Surrogate-model predictions

{"compound": "α-quartz silica", "system": "arsenic at the oxygen position next to lithium in an interstitial position", "method": "ML-hybrid DFT (HSE06)", "binding energy of the complex for neutral pair from neutral constituents (> 0 is attractive) [eV]": 5.06}
{"compound": "c-silicon", "system": "substitutional sulfur next to sodium in an interstitial position", "method": "estimated hybrid DFT (HSE06)", "binding energy of the complex for Fermi energy at the valence band edge (> 0 is attractive) [eV]": -0.68}
{"compound": "4H-silicon carbide", "space_group": "No. 186", "system": "germanium at the silicon position next to platinum at the silicon position", "method": "ML-estimated hybrid DFT (HSE06)", "remark": "shallow levels aren't counted", "(-/0) thermodynamic transition level above the valence band edge [eV]": 1.46}
{"compound": "zinc-blende boron nitride", "system": "diffusion of interstitial copper, q=+2", "method": "ML-predicted DFT (r2SCAN)", "migration barrier [eV]": 1.07}